- CaGe/InAlP₂(001) Schottky junction: ML-r2SCAN with HSE06 band edges (remark: this method failed a lab check) barrier height Φ_Bn 0.80 eV
- TiB/4H-SiC(0001̄) Schottky junction: ML-r2SCAN with HSE06 band edges (remark: this method failed a lab check) barrier height Φ_Bn 0.91 eV
- HfRh/Cd₂SeTe(110) Schottky junction: ML-r2SCAN with HSE06 band edges (remark: this method failed a lab check) barrier height Φ_Bn -0.28 eV
- TaS₂/GaN(0001̄) Schottky junction: ML-r2SCAN with HSE06 band edges (remark: this method failed a lab check) barrier height Φ_Bn 0.99 eV
- Hf₃Si₂/4H-SiC(0001̄) Schottky junction: ML-r2SCAN with HSE06 band edges (remark: this method failed a lab check) barrier height Φ_Bn 1.09 eV
- Mo₃Ga/Ge(110) Schottky junction: ML-r2SCAN with HSE06 band edges (remark: this method failed a lab check) barrier height Φ_Bn 0.52 eV
- YH₂/Ge(110) Schottky junction: ML-r2SCAN with HSE06 band edges (remark: this method failed a lab check) barrier height Φ_Bn 0.51 eV
- ScNi₂Ga/ZnS(110) Schottky junction: ML-r2SCAN with HSE06 band edges (remark: this method failed a lab check) barrier height Φ_Bn 1.01 eV